Machine-learning estimates, not calculations

[ML-predicted r2SCAN+rVV10] Pm-3m NdHg(110) on F-43m SiGe(110) (remark: this method failed a lab check: work of separation): work of separation = 2.41 J/m²
[ML-predicted r2SCAN+rVV10] NiB(111) [Cmcm] deposited on TaB₂(101̄2) [P6/mmm]: work of separation = 3.59 J/m²
[ML-predicted r2SCAN+rVV10] Ti(101̄0) [P6₃/mmc] deposited on HfB₂(101̄1) [P6/mmm]: work of separation = 4.87 J/m²
[ML-predicted r2SCAN+rVV10] Be(0001) [P6₃/mmc] deposited on GaS(0001) [P6₃/mmc] (remark: this method failed a lab check: work of separation): work of separation = 0.24 J/m²
[ML-predicted r2SCAN+rVV10] Cu₂GeTe₃(121) [Imm2] deposited on Pt₃Si(110) [C2/m]: work of separation = 1.85 J/m²
[ML-predicted r2SCAN+rVV10] Th(110) [Fm3̄m] deposited on Si(100) [Fd3̄m] (remark: this method failed a lab check: work of separation): work of separation = 2.98 J/m²
[ML-predicted r2SCAN+rVV10] MgGeAs₂(001) [I4̄2d] deposited on CuAlO₂(011̄2) [R3̄m]: work of separation = 1 J/m²
[ML-predicted r2SCAN+rVV10] ZrSi₂(021) [Cmcm] deposited on HfIr₃(110) [Pm3̄m]: work of separation = 5.29 J/m²
[ML-predicted r2SCAN+rVV10] GdTaO₄(010) [P2/c] deposited on K₂PdCl₄(100) [P4/mmm]: work of separation = 0.25 J/m²
[ML-predicted r2SCAN+rVV10] NbRh₃(111) [Pm3̄m] deposited on NbSe₂(0001) [P6₃/mmc]: work of separation = 2.06 J/m²
[ML-predicted r2SCAN+rVV10] AgMg(110) on YB2(10−11) (aluminium diboride structure) (remark: this method has passed no lab check, and failed one on pairs that react): work of separation = 1.87 J/m²
[ML-predicted r2SCAN+rVV10] Cu₂CdSnS₄(001) [I4̄2m] deposited on HfO₂(100) [Pca2₁]: work of separation = 0.45 J/m²
[ML-predicted r2SCAN+rVV10] Au(100) [Fm3̄m] deposited on Rh₂O₃(001) [Pbcn] (remark: this method failed a lab check: work of separation): work of separation = 1.85 J/m²
[ML-predicted r2SCAN+rVV10] TiSi₂(111) [Fddd] deposited on InBi(001) [P4/nmm]: work of separation = 0.75 J/m²
[ML-predicted r2SCAN+rVV10] P63/mmc Hf2S(0001) on Fm-3m InTe(111): work of separation = 2.55 J/m²
[ML-predicted r2SCAN+rVV10] MgAg(110) [Pm3̄m] deposited on InGaN₂(100) [Pmc2₁] [wurtzite (11-20)] (remark: this method failed a lab check: work of separation): work of separation = 2.09 J/m²